Task: estimate the ML-r2SCAN+U+rVV10 result for monoclinic CrRhCl6 (C2).
Answer: hole density of states mass 3.80 m_e